Properties predicted by machine learning (not first-principles results):

Crystal & Theory & Remark & Electron barrier [eV] \\
\hline
ML GaTe contacted by TaN(100) & ML-r²SCAN+rVV10 with HSE06 band edges & this method failed a lab check & 0.47 \\